Estimated by a model fitted to DFT

In(001) with a TiTe2(0001) overlayer by ML-predicted r²SCAN+rVV10 -> work per unit area to separate the interface into two free surfaces 0.54 J m-2
F-43m AlP(110) on I41/a BaWO4(001) by ML-predicted r²SCAN+rVV10 -> work per unit area to separate the interface into two free surfaces 0.85 J m-2